Output of a DFT surrogate for real and hypothetical materials:

Crystal; Symmetry; Theory; Remark; Result
HfMo15C8; Fm-3m; ML-r²SCAN; -; G 140 GPa
amorphous Ta2O5-Sc2O3-Al2O3 (molar ratio 40:30:30); -; ML-r2SCAN+rVV10; a learned potential made the glass; modulus of elasticity in tension 120 GPa